According to ML-r2SCAN+rVV10, In9LiSb3Te2P5 (P-4m2) has a θ_Debye of 233 K.

At the ML-r2SCAN level, Sr3Co4Si4 (I-43m) shows a θ_Debye of 422 K.